Approximate values: calculated results with some random noise added.

Evaluating the single-vacancy formation energy for V_Ni-mediated Co_Ni diffusion in fcc nickel with approximate DFT (r2SCAN) gives 1.73 eV.
With exchange and correlation described by approximate DFT (r2SCAN), the single-vacancy formation energy for V_W-mediated Pt_W diffusion in bcc tungsten is about 3.90 eV.
At the approximate DFT (r2SCAN) level, the single-vacancy formation energy for V_Ir-mediated Zn_Ir diffusion in fcc iridium is 1.5 eV.
Checked the approximate DFT (r2SCAN) single-vacancy formation energy for vanadium migration by the vacancy mechanism in Ni (Fm-3m, fcc, on Ni's site, paired with a vacancy of Ni) and got about 1.8 eV.
In the approximate DFT (r2SCAN) description of V_Au-mediated Ru_Au diffusion in fcc gold, the single-vacancy formation energy is about 0.44 eV.
Checked the approximate DFT (r2SCAN) single-vacancy formation energy for V_Au-mediated Ge_Au diffusion in fcc gold and got about 0.6 eV.
According to approximate DFT (r2SCAN), the single-vacancy formation energy for V_Ti-mediated Mg_Ti diffusion in hcp titanium equals about 2.79 eV.
The table lists the approximate DFT (r2SCAN) single-vacancy formation energy for V_Cu-mediated Ga_Cu diffusion in fcc copper as about 1.3 eV.
